Estimated by a model fitted to DFT

Within estimated r2SCAN+rVV10, a tetragonal Nb<sub>3</sub>B<sub>2</sub>(100)/perovskite LaLuO<sub>3</sub>(001) junction (remark: this method failed a lab check: work of separation) is found to have a work per unit area to separate the interface into two free surfaces of 2.11 J m⁻².
Within estimated r2SCAN+rVV10, a cubic ZrN(100)/tetragonal Ti<sub>5</sub>Si<sub>4</sub>(001) junction is found to have a work per unit area to separate the interface into two free surfaces of 2.91 J m⁻².
an orthorhombic CoB(210)/tetragonal Ca<sub>2</sub>ZnN<sub>2</sub>(001) junction was studied in estimated r2SCAN+rVV10 (remark: this method failed a lab check: work of separation), where its work per unit area to separate the interface into two free surfaces equals 1.32 J m⁻².
a marcasite-type CuSe<sub>2</sub>(010)/C49 ZrSi<sub>2</sub>(021) junction was studied in estimated r2SCAN+rVV10, where its work per unit area to separate the interface into two free surfaces equals 1.17 J m⁻².